{"formula": "Y7ScPt40Sn8", "sg": "I4/mmm, No. 139", "xc": "ML-DFT-r2SCAN", "bulk modulus K [GPa]": 185}
{"formula": "CsUP3O11", "sg": "P2_1/c, No. 14", "case": "(112) face, from the bulk band edges", "xc": "ML-DFT-r2SCAN", "IP [eV]": 8.10}
{"formula": "BaCaMnFeGe2", "sg": "P-3m1, No. 164", "xc": "ML-DFT-r2SCAN", "ΔHf [eV/atom]": -0.40}
{"formula": "amorphous Lu47Ga27Sn26 oxide", "xc": "ML-DFT-r2SCAN", "remark": "a learned potential made the glass", "DC dielectric constant": 14.5}
{"formula": "HgZn2Te3", "sg": "Cc, No. 9", "xc": "ML-r2SCAN+rVV10", "effective hole mass [m_e]": 0.48}
{"formula": "Ca2IO5", "sg": "Pnma, No. 62", "xc": "ML-DFT-r2SCAN", "electron effective mass m* [m_e]": 1.57}
{"formula": "MgHfTeO6", "sg": "P-31c, No. 163", "xc": "ML-DFT-r2SCAN", "ion-clamped dielectric constant": 3.69}
{"formula": "Cs4Rb2Nb3Fe3Se12", "sg": "P4mm", "xc": "ML-r2SCAN+rVV10", "remark": "without LO-TO splitting", "highest Γ-point phonon frequency [cm^-1]": 331}
{"formula": "ZrGePbO5", "sg": "Cmmm, No. 65", "case": "(132) face", "xc": "ML-DFT-r2SCAN", "IP [eV]": 6.40}
{"formula": "V6W9S3O2", "sg": "Cmme", "xc": "ML-DFT-r2SCAN", "Drude plasma energy ħΩ_p [eV]": 3.22}
{"formula": "CdSe/Zn0.4375Cd0.5625Se0.1875Te0.8125 on ZnTe(001)", "xc": "ML-HSE06 + SOC", "remark": "this method failed a lab check", "band offset VBM(CdSe) − VBM(Zn0.4375Cd0.5625Se0.1875Te0.8125) [eV]": -0.77}
{"formula": "sodium(110)–ilmenite-type magnesium titanate (10−14) interface", "xc": "ML-r2SCAN+rVV10", "remark": "this method failed a lab check", "interfacial work of separation [J/m^2]": 0.70}
{"formula": "CuAu(101)–rhombohedral perovskite-type lanthanum aluminate (10−14) interface", "xc": "ML-r2SCAN+rVV10 with HSE06 band edges", "Ec − EF at the interface [eV]": 1.84}
{"formula": "ScCu5Al2", "sg": "P4/mmm, No. 123", "xc": "ML-DFT-r2SCAN", "Drude plasma energy ħΩ_p [eV]": 5.42}
{"formula": "SiAs4Se8", "sg": "F-43m, No. 216", "xc": "ML-r2SCAN+rVV10", "effective hole mass [m_e]": 0.65}
{"formula": "CrO", "sg": "Pnnm, No. 58", "xc": "ML-r2SCAN+rVV10, quasi-harmonic to first order", "r²SCAN orientation-averaged coefficient of linear thermal expansion at 300 K [×10⁻⁶ K⁻¹]": 6.8}